Estimated by a model fitted to DFT

We ran ML-predicted HSE06 on Cl_{Ge}–N_{Ge} in α-germanium (remark: shallow levels aren't counted) and found that its transition level above valence band (+2/+1) is 0.44 eV.
When F_{O}–K_{Ce} in ceria (cerium(IV) oxide) is calculated with ML-estimated HSE06 (remark: shallow levels aren't counted), the transition level above valence band (+2/+1) is 0.54 eV.
We ran ML-estimated HSE06 on Nb_{Zn}–Sr_{Zn} in zinc-blende ZnSe (remark: shallow levels aren't counted) and found that its transition level above valence band (+1/0) is 1.95 eV.
When Hf on Be's site next to Re on Be's site in wurtzite BeO (P63mc) is calculated with estimated HSE06 (remark: shallow levels aren't counted), the transition level above valence band (0/-1) is 7.34 eV.
We ran ML-HSE06 on Cl_{O}–S_{O} in bixbyite indium sesquioxide (Ia-3) (remark: shallow levels aren't counted) and found that its transition level above valence band (+5/+3) is 0.56 eV.
When Ga_{S}–Vac_{Zn} in sphalerite (zinc(II) sulfide) is calculated with ML-HSE06 (remark: shallow levels aren't counted), the transition level above valence band (+1/-1) is 1.57 eV.
When the complex formed by Ga on a lattice site and an interstitial vanadium atom in c-elemental silicon is calculated with ML-HSE06 (remark: shallow levels aren't counted), the transition level above valence band (+1/0) is 0.88 eV.
When Pt on C's site next to Zn on Si's site in 4H-SiC (P63mc) is calculated with ML-estimated HSE06 (remark: shallow levels aren't counted), the transition level above valence band (0/-1) is 1.83 eV.
We ran ML-estimated HSE06 on the complex formed by a B-on-Ge substitution and a vanadium-on-Ge substitution in zinc-blende Si₀.₅Ge₀.₅ (ordered alloy phase) (remark: shallow levels aren't counted) and found that its transition level above valence band (0/-2) is 0.78 eV.
We ran ML-predicted HSE06 on Fe_{Al}–Zn_{Al} in wurtzite aluminium nitride (remark: shallow levels aren't counted) and found that its transition level above valence band (+1/0) is 0.23 eV.
When Cd_{Ca}–Fᵢ in fluorite calcium difluoride is calculated with estimated HSE06 (remark: shallow levels aren't counted), the transition level above valence band (+1/0) is 1.29 eV.
We ran ML-predicted HSE06 on Be_{Zr}–Hᵢ in ordered Hf₀.₅Zr₀.₅O₂ (Pc) (ordered alloy phase) (remark: shallow levels aren't counted) and found that its transition level above valence band (+2/+1) is 0.61 eV.
We ran ML-estimated HSE06 on Cuᵢ–Cuᵢ in hexagonal gallium(III) nitride (remark: shallow levels aren't counted) and found that its transition level above valence band (+3/+2) is 0.09 eV.
We ran estimated HSE06 on interstitial F next to interstitial Na in monoclinic HfO2 (P21/c) (remark: shallow levels aren't counted) and found that its transition level above valence band (+1/0) is 1.06 eV.
We ran ML-predicted HSE06 on As_{Al}–Nb_{La} in rhombohedral perovskite lanthanum aluminum oxide (remark: shallow levels aren't counted) and found that its transition level above valence band (-2/-3) is 5.12 eV.
When C on Zr's site next to Zn on Zr's site in monoclinic ZrO2 (P21/c) is calculated with ML-HSE06 (remark: shallow levels aren't counted), the transition level above valence band (+2/+1) is 0.45 eV.
When La on W's site next to a vacancy of Se in 2H-WSe2 (P63/mmc) is calculated with estimated HSE06 (remark: shallow levels aren't counted), the transition level above valence band (-1/-2) is 0.94 eV.
We ran ML-predicted HSE06 on Be on Al's site next to Cu on Al's site in theta-Al2O3 (C2/m) (remark: shallow levels aren't counted) and found that its transition level above valence band (0/-1) is 1.19 eV.
We ran estimated HSE06 on Lu_{In}–Coᵢ in InGaZnO₄ (indium gallium zinc oxide) (P2/m) (ordered alloy phase) (remark: shallow levels aren't counted) and found that its transition level above valence band (+3/+2) is 0.34 eV.
We ran ML-estimated HSE06 on Sr_{Hf}–Clᵢ in zircon-type hafnium orthosilicate (remark: shallow levels aren't counted) and found that its transition level above valence band (+1/0) is 0.57 eV.
When Mg on Y's site next to P on Y's site in cubic Y2O3 (Ia-3) is calculated with estimated HSE06 (remark: shallow levels aren't counted), the transition level above valence band (+2/+1) is 0.74 eV.
When Si_{Ga}–Feᵢ in zinc-blende gallium(III) arsenide (F-43m) is calculated with surrogate HSE06 (remark: shallow levels aren't counted), the transition level above valence band (+2/+1) is 0.37 eV.
We ran ML-estimated HSE06 on Ge_{La}–Zn_{La} in hexagonal lanthanum(III) oxide (remark: shallow levels aren't counted) and found that its transition level above valence band (+3/+2) is 0.1 eV.
When As_{O}–Fᵢ in monoclinic gallia is calculated with ML-predicted HSE06 (remark: shallow levels aren't counted), the transition level above valence band (-1/-2) is 3.19 eV.
We ran ML-predicted HSE06 on K_{Ge}–Feᵢ in alpha-quartz germanium oxide (P3₁21) (remark: shallow levels aren't counted) and found that its transition level above valence band (+3/+2) is 0.08 eV.
We ran surrogate HSE06 on Fe_{Mo}–Hᵢ in molybdenite (molybdenum(IV) sulfide) (P6₃/mmc) (remark: shallow levels aren't counted) and found that its transition level above valence band (0/-1) is 1.22 eV.
When C_{Si}–C_{Si} in β-trisilicon tetranitride is calculated with estimated HSE06 (remark: shallow levels aren't counted), the transition level above valence band (+2/+1) is 0.05 eV.
When interstitial Cr next to interstitial Li in α-quartz SiO2 (P3221) is calculated with estimated HSE06 (remark: shallow levels aren't counted), the transition level above valence band (+3/+2) is 1.68 eV.
When Ga on P's site next to S on P's site in zinc-blende InP (F-43m) is calculated with ML-predicted HSE06 (remark: shallow levels aren't counted), the transition level above valence band (+2/+1) is 0.26 eV.
When Si_{W}–Nᵢ in 2H-tungsten disulphide (P6₃/mmc) is calculated with ML-estimated HSE06 (remark: shallow levels aren't counted), the transition level above valence band (0/-1) is 0.37 eV.
We ran ML-HSE06 on Cl_{O}–Cl_{O} in cuprite (dicopper oxide) (remark: shallow levels aren't counted) and found that its transition level above valence band (0/-2) is 1.69 eV.
We ran estimated HSE06 on Fe_{Zn}–S_{O} in B4 zinc(II) oxide (remark: shallow levels aren't counted) and found that its transition level above valence band (+2/+1) is 0.06 eV.